Within ML-r2SCAN, Ta6NiPd13 (space group R-3, #148) is found to have a volume-normalised absorption cross-section of a small spherical particle in water over 700–1350 nm of 4.31 μm²/μm³.
ZrOsAs4 (space group Pbam) was studied in ML-r2SCAN, where its energy of formation including the spin-orbit interaction equals -0.52 eV per atom.
TiN(100) (Fm-3m)/Ta2Si(112) (I4/mcm), lattice match 2 was studied in ML-r2SCAN+rVV10, where its Φ(TiN) − Φ(Ta2Si) equals -1.15 eV.
The point defect Fe_{Mg} in ordered MgSe0.2S0.8 (space group I4/mmm, #139) was studied in ML-HSE06 (remark: further charges may be stable), where its transition level ε(0/1-) measured down from the CBM equals 0.43 eV.